Estimated by a model fitted to DFT

tetragonal ZnCN2(110) covered by α-Pt2Si(100) by ML-r²SCAN+rVV10 (remark: this method failed a lab check: work of separation) -> work of separation 0.72 J m⁻²
Pnma LaFeO3(100) on F-43m AlSb(110) by ML-r²SCAN+rVV10 -> work of separation 1.2 J m⁻²
β-W(100) covered by tetragonal TiAl(001) by ML-r²SCAN+rVV10 -> work of separation 5.4 J m⁻²
fcc Au(111) covered by tetragonal NbPd3(101) by ML-r²SCAN+rVV10 -> work of separation 3.85 J m⁻²
orthorhombic Mo2C(101) covered by β′-NbRu(101) by ML-r²SCAN+rVV10 -> work of separation 4.8 J m⁻²
C2/m Pt3Si(10-1) on Fm-3m Rh(100) by ML-r²SCAN+rVV10 -> work of separation 3.91 J m⁻²
bcc Cs(111) covered by cubic FeNi3(111) by ML-r²SCAN+rVV10 -> work of separation 0.9 J m⁻²
rhombohedral KLaO2(10-14) covered by cubic Yb(110) by ML-r²SCAN+rVV10 (remark: this method failed a lab check: work of separation) -> work of separation 0.89 J m⁻²
Im-3m Li(111) on Fddd TiGe2(010) by ML-r²SCAN+rVV10 -> work of separation 1.93 J m⁻²
Pm-3n Nb3Au(111) on Pnma SrV2O6(100) by ML-r²SCAN+rVV10 (remark: this method failed a lab check: work of separation) -> work of separation 2.06 J m⁻²
fcc Au(110) covered by hexagonal PtSn(10-11) by ML-r²SCAN+rVV10 -> work of separation 2.31 J m⁻²
cubic La(100) covered by rock-salt NdTe(100) by ML-r²SCAN+rVV10 -> work of separation 1.32 J m⁻²
cubic Rb2S(110) covered by tetragonal MoO2(100) by ML-r²SCAN+rVV10 (remark: this method failed a lab check: work of separation) -> work of separation 0.56 J m⁻²
fcc Cu(111) covered by cubic LaRh2(111) by ML-r²SCAN+rVV10 -> work of separation 2.65 J m⁻²
hexagonal InGaO3(11-20) covered by orthorhombic BaMgF4(010) by ML-r²SCAN+rVV10 -> work of separation 0.75 J m⁻²
cubic Yb(110) covered by cubic ZrRh3(111) by ML-r²SCAN+rVV10 -> work of separation 2.64 J m⁻²